{"compound": "Zr31RuO64", "space_group": "P-42m", "method": "ML-DFT-HSE06", "optical dielectric constant": 4.70}
{"compound": "PtAlSi", "space_group": "F-43m", "method": "ML-DFT-r2SCAN", "ħω_p [eV]": 7.40}
{"compound": "amorphous Sb32Se68", "method": "an ML model of a learned potential", "density [g/cc]": 5.15}
{"compound": "NaMgZnAlTe4", "space_group": "Pc", "system": "at 300 K", "method": "ML-DFT-r2SCAN", "isotopically pure lattice thermal conductivity [W/m-K]": 2.09}
{"compound": "NiAl(110) coating on MgSiN2(100) (β-NaFeO2 type)", "method": "ML-r2SCAN+rVV10", "remark": "this method failed a lab check", "work of separation [J/m2]": 2.00}
{"compound": "a-Si0.6Al0.4O1.24N0.37", "method": "ML-DFT-r2SCAN", "remark": "a learned potential made the glass", "formation energy E_f [eV per atom]": -2.49}
{"compound": "Ca10Ta4V6O35", "space_group": "P-1", "method": "ML-DFT-HSE06", "optical dielectric constant": 3.89}
{"compound": "monolayer MoS2 on PtTe2", "method": "ML-r2SCAN+rVV10 with HSE06 band edges", "remark": "this method failed a lab check", "Schottky barrier height for electrons [eV]": 0.35}
{"compound": "Mg3OsO6", "space_group": "Ia-3", "method": "ML-DFT-r2SCAN", "incompressibility [GPa]": 155}
{"compound": "AgBa/a-HfSiO4", "method": "ML-DFT-r2SCAN", "remark": "a learned potential made the glass; this method failed a lab check", "effective work function [eV]": 3.63}
{"compound": "(NO)F·3HF", "space_group": "Cc", "method": "ML-DFT-HSE06", "predicted bandgap energy [eV]": 5.28}
{"compound": "Y2ScIn3Ga6O18", "space_group": "P63cm", "method": "ML-DFT-r2SCAN", "ΔHf [eV per atom]": -2.49}
{"compound": "P-3m1 CaZn2P2(0001) on P42/mnm GeO2(110)", "method": "ML-r2SCAN+rVV10 with HSE06 band edges", "valence band offset of the film with respect to the substrate [eV]": 3.65}
{"compound": "monolayer BiOI on graphite", "method": "ML-r2SCAN+rVV10 with HSE06 band edges", "remark": "this method failed a lab check", "Schottky barrier height for electrons [eV]": -0.15}
{"compound": "BeGa2TeSe3", "space_group": "P1", "system": "at 300 K", "method": "ML-r2SCAN+rVV10", "isotopically pure lattice thermal conductivity [W/m-K]": 10.7}
{"compound": "a-C62B38 (density 2.033 g/cm³)", "method": "ML-r2SCAN+rVV10", "remark": "a learned potential made the glass", "ΔEf [eV per atom]": 0.45}